{"formula": "In8Se7S5", "sg": "Imm2", "case": "300 K", "xc": "ML-r2SCAN+rVV10", "constant-volume heat capacity [MJ/(m³ K)]": 1.41}
{"formula": "Sr2NiPt3Ge4", "sg": "P-4m2", "xc": "ML-r2SCAN meta-GGA", "reflectivity (450 nm) [%]": 48.2}